| Crystal | Space group | System | Method | Remark | Result |
|---|---|---|---|---|---|
| Sn2ThO6 | Pmn2_1 | - | ML-r²SCAN | - | modulus of rigidity (G) 82 GPa |
| Sn3SrS4 | Pm | Tb at the Sr position (Tb_Sr) | ML-DD-RSH-CAM | further charges may be stable; 4f levels left out | (0/−1) charge transition level above the VBM 1.25 eV |
| monolayer h-BN on TiS2 | - | - | ML-r2SCAN+rVV10 | - | rigid work of separation 0.27 J/m² |
| PbZrO3/KTaxNb1−xO3 (x = 0.75) heterostructure, pseudomorphic on SrHf0.5Sn0.5O3(001) | - | - | an ML model of a dielectric-dependent hybrid + spin-orbit coupling | this method failed a lab check | ΔEv (PbZrO3 relative to KTa0.75Nb0.25O3) 0.74 eV |
| Si1−xGex (x = 0.1875)/Si1−xGex (x = 0.59375) heterostructure, pseudomorphic on Si0.1875Ge0.8125(001) | - | - | ML-HSE06 + spin-orbit coupling | this method failed a lab check | ΔEc (Si0.40625Ge0.59375 relative to Si0.8125Ge0.1875) 0.39 eV |
| Ni4Ge2P3S3 | P21 | (001) surface | an ML model of the study of adsorption in HSE06+D4 (starting from r2SCAN's structures) | - | energy change on hydrogen adsorption using the HSE06 hybrid functional with Grimme's D4 dispersion -0.34 eV |
| a-GeO2-Al2O3 (molar ratio 81:19) | - | - | ML-r²SCAN | a learned potential made the glass | per-atom formation energy -2.40 eV per atom |
| Cs3NpF7 | Cm | - | ML-r²SCAN | - | CBM effective mass 31 m₀ |
| Ag2F (10-10)/GaP (100) interface, fit 2 | - | - | ML-r2SCAN+rVV10 with HSE06 band edges | this method failed a lab check | barrier height ΦBn 1.82 eV |
| Sr2BN2Cl | R-3m | - | ML-GW (G0W0@r2SCAN) | - | predicted band gap 4.67 eV |
| interface between CoAl and ZnO (000-1) | - | - | ML-r2SCAN with HSE06 band edges | this method failed a lab check | barrier height ΦBn -0.08 eV |
| Fe (110)/single-layer MoSSe (Se side down) contact | - | - | ML-r2SCAN+rVV10 | - | rigid work of separation 1.38 J/m² |